Rough figures, taken from calculations and perturbed at random

approximate DFT-HSE06 predicts that Ga-site Mg complexed with Ga-site Fe in wurtzite GaN has an E_bind ((Fe_Ga-Mg_Ga)× from Fe_Ga× + Mg_Ga×, positive means attraction) of 0.47 eV.
approximate DFT-HSE06 predicts that the In vacancy complexed with In-site Hf in InGaZnO₄ (indium gallium zinc oxide) (space group P2/m, no. 10) (ordered alloy phase) (remark: the host may rearrange around Hf_In–v_In(+1); Hf_In–v_In can rearrange into a lower defect; the host may rearrange around v_In(0)) has an E_bind ((Hf_In-V_In)• from Hf_In• + V_In×, positive means attraction) of 0.47 eV.
approximate DFT-HSE06 gives Si-site Hf complexed with Si-site As in quartz (SiO₂) (space group P3₂21, no. 154) an E_bind (Fermi level in the middle of the gap, positive means attraction) of 0.04 eV.
approximate DFT-HSE06 predicts that the Sr vacancy complexed with Ti-site Nb in tetragonal SrTiO₃ (space group I4/mcm, no. 140) (remark: sensitive to the host's soft mode; the perfect host can distort, which the reference lacks) has an E_bind ((Nb_Ti-V_Sr)′ from Nb_Ti• + V_Sr′′, positive means attraction) of 0.29 eV.